Rough figures, taken from calculations and perturbed at random.

Going by approximate HSE06 + spin-orbit coupling, the VBO (first layer − the second layer) for the Ge0.875Si0.125/Ge0.6875Si0.3125 interface (substrate: Ge(001)) should be 0.2 eV.
For Hf on Al's site next to interstitial H in θ-Al2O3 (C2/m), the approximate r²SCAN pair binding energy (positive = bound) for (Hf_{Al}–H_{i})[2−] from Hf_{Al}[−] + H_{i}[−] is -0.1 eV.
For the LaLu0.25In0.75O3/LaIn0.75Sc0.25O3 interface (substrate: LaSc0.25In0.75O3(001)), we find the approximate dielectric-dependent hybrid + spin-orbit coupling VBO (first layer − the second layer) to be 0.22 eV.
Approximate PBE0 predicts the charge-state transition level (0/2+) referenced to the VBM for interstitial H next to interstitial H in α-quartz SiO2 (P3221) (remark: H_i–H_i(+2) is lower with its parts further apart) to be about 3.24 eV.
Turning to Si0.4375Ge0.5625/Si0.8125Ge0.125Sn0.0625 on Si0.75Ge0.25(001), the approximate HSE06 + spin-orbit coupling VBO (first layer − the second layer) amounts to about 0.09 eV.
For the GB segregation free energy for I solute in hcp Co at 700 K, the approximate r²SCAN value is -0.4 eV.
This section concerns La on 6H-SiC(0001) (remark: this method failed its lab check), whose n-type barrier height in approximate r2SCAN with HSE06 band edges is 0.84 eV.
Turning to B6O(10-11) with a SrPd5(10-10) overlayer (remark: this method failed a lab check: a barrier's change between two metals on one substrate), the approximate r2SCAN+rVV10 with HSE06 band edges p-type barrier height amounts to about 1.1 eV.
In approximate r2SCAN+rVV10, the work of interfacial separation per unit area associated with Pt(111) bonded to Si-terminated X1 oxyorthosilicate-structured La2SiO5(010) (remark: this method failed a lab check: a work of adhesion's change between two substrates) is about 1.2 J/m².
